Machine-learning estimates, not calculations

A V_In vacancy beside Li replacing an In atom in In0.5Ga0.5As, with In and Ga in alternate (001) planes (the real alloy is mostly random) was studied in estimated HSE06 (remark: shallow levels aren't counted), where its transition level for 0/-1 relative to the VBM equals 0.22 eV.
A N_i interstitial beside Fe substituting for Al in θ-Al2O3 was studied in surrogate HSE06 (remark: shallow levels aren't counted), where its ε(-1/-2) referenced to the valence band edge equals 4.77 eV.